Estimates, from a fitted model

Each compound, then its ML-estimated band gap [electronvolts]
MoSO 1.76
Na0.8Rb0.2ScS2 3.04
Ba3Y2Si4Ni2P8 0.70
YTlSe2 1.54
Tl0.85In0.9Sn0.15Se2 1.67
Cs0.78Li0.22SbSe2 1.44
Se0.01S0.99O2 3.68
Sr2CuGe2S6O 2.65
Cd0.83Zn0.17Te 1.61
Sb4Sr9S14.98Te0.02 2.24
RbBa0.32Sn0.68I3 1.93
CsSmPbSe4 1.44
BeHg0.9Cd2.1Te4 1.38
cubic CsIn5S8 [Fd-3m] 2.17
Er5RhSe6O21 2.76
Sc0.9Fe0.1CSOI0.04 2.29
K0.4Rb0.6SmTe2 2.10
Mg2Mn3Te8 0.46
YBiSeSO 0.60
Sr3Zn2Br10 5.14
RbCu2TeS6 1.81
Cu2NiO3 [Pmmn] 1.36
SmN0.94F0.06O4 4.31
cubic Mg0.92Ga2S0.15O3.85 [Fd-3m] 5.18